Machine-learning estimates for possibly hypothetical materials (not simulated directly):

With ML-HSE06 + spin-orbit coupling, we obtain for the InAs0.375P0.3125Sb0.3125/In0.625Ga0.375As0.4375Sb0.5625 heterojunction grown on InP(001) (remark: this method failed a lab check) a hole barrier from the first layer into the second of -0.22 eV. Calculations on a TaPd2 contact on ZnO(000-1) with ML-r2SCAN with HSE06 band edges (remark: this method failed a lab check) yield an electron barrier of 0.37 eV.